Machine-learning estimates, not calculations

We ran ML-predicted HSE06 on a Nb atom occupying an Al site next to a N atom at an interstitial site in α-Al2O3 [R-3c] (remark: shallow levels aren't counted) and found that its transition level below conduction band (+1/0) is 3.6 eV.
When the nearest-neighbour configuration of substitutional F on the C site and Sb substituting for Si in 4H-SiC is calculated with ML-estimated HSE06, the binding energy (positive if they attract) (Fermi level at mid-gap) is 0.9 eV.
When La on Ga's site next to interstitial Ni in wurtzite GaN is calculated with estimated HSE06, the binding energy (Fermi level at the valence band's top) is 0.11 eV.
We ran ML-estimated HSE06 on Cu on Hf's site next to F on O's site in ferroelectric orthorhombic HfO2 and found that its binding energy of the -1 complex is 1.03 eV.
When a single Ba atom replacing Ga in the first coordination shell of substitutional Sn on the Ga site in zinc-blende GaAs is calculated with surrogate HSE06 (remark: shallow levels aren't counted), the E_C − ε(+2/+1) is 1.35 eV.
We ran ML-estimated HSE06 on substitutional Sr on the Zn site and a vacancy left by a missing Zn atom side by side in zinc-blende ZnSe (remark: shallow levels aren't counted) and found that its +1/0 thermodynamic level (from VBM) is 0.02 eV.
When a complex of a Cu atom at an interstitial site and a Cu_i interstitial in α-quartz SiO2 [P3221] is calculated with surrogate HSE06 (remark: shallow levels aren't counted), the distance of the +3/+2 level below the conduction band is 6.88 eV.
We ran ML-HSE06 on a complex of substitutional aluminum on the zinc sublattice and phosphorus substituting for oxygen in InGaZnO4 [P2/m] (an ordered alloy) (remark: shallow levels aren't counted) and found that its +6/+4 ionization level above the VBM is 0.83 eV.
We ran ML-estimated HSE06 on a nearest-neighbor pair of a Li_i interstitial and a chromium atom at an interstitial site in rutile GeO2 [P42/mnm] (remark: shallow levels aren't counted) and found that its location of ε(+4/+3) above the valence band edge is 0.9 eV.
When the Zn vacancy and a single C atom replacing S side by side in zinc-blende ZnS is calculated with ML-estimated HSE06 (remark: shallow levels aren't counted), the 0/-2 level, VBM-referenced is 1.78 eV.
We ran ML-estimated HSE06 on the 1NN complex of the P_Si substitutional defect with Nb occupying one Si site in ZrSiO4 [I41/amd] (remark: shallow levels aren't counted) and found that its thermodynamic charge transition level (+1/0) from the valence band is 5.15 eV.
We ran ML-estimated HSE06 on a complex of tellurium on the oxygen site and a V_O vacancy in β-Ga2O3 [C2/m] and found that its binding energy (positive if they attract) (Te_O(+2) + v_O(+2) → Te_O–v_O(+4)) is -0.19 eV.
When the nearest-neighbour pair of P at a site normally held by Mo and one Li atom in place of a host Mo atom in 2H-MoS2 [P63/mmc] is calculated with ML-HSE06, the binding energy (positive if they attract) (Li_Mo(-1) + P_Mo(0) → Li_Mo–P_Mo(-1)) is 0.93 eV.
We ran ML-HSE06 on the Y_La substitutional defect as a nearest neighbour of the Se_O substitutional defect in hexagonal La2O3 and found that its binding energy, neutral complex from neutral partners is 0.36 eV.
We ran ML-predicted HSE06 on the 1NN complex of the V_Zn defect with C substituting for O in wurtzite ZnO (remark: shallow levels aren't counted) and found that its thermodynamic +3/+2 level above the valence band is 1.15 eV.
When Ba on Ti's site next to K on Ti's site in tetragonal SrTiO3 is calculated with ML-estimated HSE06 (remark: shallow levels aren't counted), the E(-3/-5) − E_VBM is 1.73 eV.
When interstitial Li next to interstitial vanadium (V, which isn't a vacancy) in diamond cubic Si [Fd-3m] is calculated with surrogate HSE06 hybrid DFT (remark: shallow levels aren't counted), the transition level ε(+2/+1) measured from the VBM is 0.53 eV.
When the nearest-neighbour configuration of Ni at an interstitial site and the Nb_Ti substitutional defect in anatase TiO2 is calculated with ML-predicted HSE06, the stabilization energy of the pair in Nb_Ti(+1) + Ni_i(0) → Nb_Ti–Ni_i(+1) is 0.03 eV.
When one Be atom in place of a host C atom directly beside substitutional Be on the C site in diamond (C) is calculated with surrogate HSE06 (remark: shallow levels aren't counted), the E(+1/0) − E_VBM is 0.2 eV.
We ran estimated r2SCAN on Pt interstitial in the 0 charge state in LaAlO3 [R-3c] (rhombohedral) and found that its diffusion barrier is 1.47 eV.
We ran ML-r2SCAN on P_int in the +1 charge state in WSe2 (bulk 2H) and found that its energy barrier for diffusion (excluding formation) is 1.08 eV.
We ran ML-predicted HSE06 on Cu occupying one In site next to the In vacancy in zinc-blende InP [F-43m] (remark: shallow levels aren't counted) and found that its 0/-1 level, VBM-referenced is 0.44 eV.
When Ru migration by the interstitial mechanism in BN [F-43m] (zinc-blende, charge +3) is calculated with ML-r2SCAN, the energy barrier for diffusion (excluding formation) is 2.66 eV.
When N on Ge's site next to Te on Ge's site in alpha-Ge is calculated with estimated HSE06, the binding energy (positive if they attract) (N_Ge(-1) + Te_Ge(+2) → N_Ge–Te_Ge(+1)) is 1.77 eV.